Values estimated by a neural network for materials that may not exist (not calculations):

Compound	Space group	Case	Theory	Remark	Transition level above valence band (+1/0) [eV]
SrZn2O3	Immm	Al incorporated on the Zn sublattice	ML-HSE06	further charges may be stable	3.01
LiBaAs	P-6m2	W incorporated on the As sublattice	ML-r2SCAN+rVV10 with HSE06 band edges	further charges may be stable	0.55
MgGa2O4	Imma	Mo incorporated on the O sublattice	ML-r2SCAN with HSE06 band edges	further charges may be stable	3.45
Ta2WMo2O14	P1	Mo antisite on the Ta site	ML-HSE06	further charges may be stable	2.68